Estimates for ideal, clean interfaces

| Compound | Functional | Remark | Work of separation [J/m²] |
|---|---|---|---|
| cubic Fe4N(111)/hexagonal La10Si8O3(10-10) interface | ML-estimated r²SCAN+rVV10 | - | 2.7 |
| Fm-3m Co2FeAl(110) on I-42d AgInS2(110) | ML-estimated r²SCAN+rVV10 | this method failed a lab check: work of separation | 2 |
| hexagonal Pd2Ge(11-21)/monoclinic CoGe(100) interface | ML-estimated r²SCAN+rVV10 | - | 2.6 |
| tetragonal Ti5Te4(110)/Heusler Co2MnSn(111) interface | ML-estimated r²SCAN+rVV10 | - | 2.3 |
| rhombohedral CdCl2(0001)/cubic Li2S(111) interface | ML-estimated r²SCAN+rVV10 | - | 0.3 |
| Fm-3m Au(111) on Pm-3m NiAl(110) | ML-estimated r²SCAN+rVV10 | - | 2.8 |
| cubic V3Sn(100)/hexagonal Pt2Ge(10-10) interface | ML-estimated r²SCAN+rVV10 | - | 4.1 |
| Pm-3m YPd3(100) on Pmn21 Cu2MgSiSe4(010) | ML-estimated r²SCAN+rVV10 | this method failed a lab check: work of separation | 1.5 |
| I4/mcm Zr2Ni(101) on Pnma LaAsTe(101) | ML-estimated r²SCAN+rVV10 | this method failed a lab check: work of separation | 1.9 |
| monoclinic ScTaO4(110)/tetragonal GeO2(110) interface | ML-estimated r²SCAN+rVV10 | - | 1 |
| cubic Cu3Au(110)/cubic Ti2C(110) interface | ML-estimated r²SCAN+rVV10 | - | 4.2 |
| hexagonal NbAu2(11-20)/antifluorite Ir2P(100) interface | ML-estimated r²SCAN+rVV10 | - | 5.2 |
| orthorhombic NiSi(001)/A15 Cr3Si(100) interface | ML-estimated r²SCAN+rVV10 | - | 4 |
| cubic ScN(100)/rock-salt MgO(100) interface | ML-estimated r²SCAN+rVV10 | - | 0.6 |
| R32 Ni3Se2(10-11) on Pm-3m RbGeI3(100) | ML-estimated r²SCAN+rVV10 | this method failed a lab check: work of separation | 0.4 |
| Ca(001) on top of NbC(110) | ML-estimated r²SCAN+rVV10 | this method has passed no lab check, and failed one on pairs that react | 2.8 |
| trigonal Co2AlSi2(0001)/CsCl-type YbIn(111) interface | ML-estimated r²SCAN+rVV10 | - | 2.5 |
| rhombohedral SrCN2(01-12)/rhombohedral CdCN2(11-20) interface | ML-estimated r²SCAN+rVV10 | - | 1 |
| hexagonal Nb2GaC(0001)/monoclinic Pt5Se4(001) interface | ML-estimated r²SCAN+rVV10 | - | 3.4 |
| Pm-3m SrHg(111) on C2/m ZnV2O6(001) | ML-estimated r²SCAN+rVV10 | this method failed a lab check: work of separation | 2.1 |
| tetragonal PdHg(110)/tetragonal Nb3Si2(111) interface | ML-estimated r²SCAN+rVV10 | - | 2.8 |
| tetragonal Sn(101)/rhombohedral RbHoO2(0001) interface | ML-estimated r²SCAN+rVV10 | this method failed a lab check: work of separation | 0.4 |
| R-3m CsICl2(10-11) on P4/nmm Bi2OS2(001) | ML-estimated r²SCAN+rVV10 | - | 0.3 |
| Fm-3m Pt(110) on I4/mmm ZrAl3(001) | ML-estimated r²SCAN+rVV10 | - | 5.7 |